formula  symmetry  system  method  remark  (+/0) charge transition level above the VBM [eV]
ZnGaON  Pca21, orthorhombic  F_O defect  ML-r2SCAN with HSE06 band edges  further charges may be stable  2.7